Estimates, from a fitted model

# ML-estimated zero-frequency dielectric constant; ML-estimated modulus of compression [GPa]
holmium indium bismuth oxide Ho$_2$In$_2$Bi$_2$O$_9$ is 25.3 120
trigonal Si$_{0.7}$Ge$_{0.3}$O$_2$ (P3$_2$21) is 5.1 43
Pr6TeO12 is 18.5 140
Zn$_{0.0467}$Hg$_{0.8864}$Ba$_2$CuO$_{4.16}$ is 13.2 73
Mg$_3$LaSb$_3$O$_{12}$ is 12.9 160
TmEuO3 is 19.1 150
strontium hafnium titanium oxide SrHf$_{0.58}$Ti$_{0.42}$O$_3$ is 56 160
Mg$_{10}$V$_4$Sb$_2$O$_{25}$ is 9.2 100
CaAs2PbO7 is 14.6 68
Yb$_{0.2}$NbBa$_2$Ce$_{0.018}$Y$_{0.8}$O$_{6.036}$ is 41.8 140
barium zirconium selenide (BaZrSe$_3$) is 57 61
Sc2Se3 is 20.0 56
dysprosium chromium copper oxide Dy$_3$Cr$_5$CuO$_{13}$ is 14.8 180
Sr₄ErB₃O₁₀ is 10.5 80
FeSbO3 is 18.2 100
copper cobalt rhodium oxide Cu$_3$CoRhO$_6$ is 11.8 170
Yb2SiO5 is 11.5 130
V$_4$SiS$_8$ is 12.6 90
ScPH2O5 (P-1) is 8.0 64
tetragonal gadolinium nickel sulfide Gd$_2$NiS$_4$ (I4/mmm) is 21.9 76
beryllium magnesium oxide Be$_{0.11}$Mg$_{0.89}$O is 10.2 160
CdF9FeRb4 is 7.2 43
Sr$_6$SmHf$_3$Ta$_3$O$_{21}$ is 28.3 150
dysprosium tantalum chromium oxide DyTaCrO$_7$ is 15.0 79